Estimates from a network trained on simulations for known or invented materials.

Calculations on monoclinic HfCoSnBi2O8 (space group #14) with ML-r2SCAN+U yield a mh* of 5.4 m_e.
With an ML model of the study of a defect (r2SCAN, against HSE06's band edges), we obtain for an arsenic substitutional on sulfur in cubic Cd2GeS4 (space group #227) (remark: further charges may be stable) a defect formation enthalpy at mid-gap EF under the growth conditions most favourable to the defect of 1.30 eV.